Machine-learning estimates:

ML-r2SCAN gives Er3Y7 in #12 a Debye temperature TD of 216 K.

ML-r2SCAN predicts that Zr4RuBi3 in #123 has a degree of transport spin polarisation of 1 %.

ML-r2SCAN+rVV10 gives TiOF2 (titanium oxyfluoride) in #20 a vibrational contribution to the free energy at 50 K of 65.1 meV atom⁻¹.

ML-r2SCAN+rVV10 predicts that ZnMnTe2 in #115 has a magnetic energy difference ΔE = E_other − EFM (lowest-energy other order) of -88 meV per magnetic atom.

ML-r2SCAN predicts that HfTaB in #63 has an estimated electronic band gap Eg with SOC included of 0.00 eV.

ML-HSE06 + SOC predicts that the In0.75Ga0.25As0.4375P0.5625/InP interface on a (001) InAs substrate has an estimated Eg(In0.75Ga0.25As0.4375P0.5625) of 0.56 eV.

ML-r2SCAN shifted to the HSE06 gap predicts that Ca2ZnZrS5 in #36 has a lowest photon energy with direct absorption coefficient α_dir ≥ 1 μm⁻¹ of 2.21 eV.

ML-r2SCAN predicts that Sc7Ta8N16 in #166 has a R at λ = 550 nm of 64.1 %.

ML-r2SCAN gives In2Zn16Sn in #160 an interband imaginary permittivity ε″ at 5 eV of 1.72.

ML-r2SCAN predicts that CaPd6Si4 in #83 has an elastic modulus (E) of 125 GPa.

ML-HSE06 gives C8H8CuN6O4 in #14 an estimated smallest direct band-gap energy Eg,dir of 3.61 eV.

ML-PBEsol predicts that Lu2CuAl in #123 has an elastic modulus (E) of 111 GPa.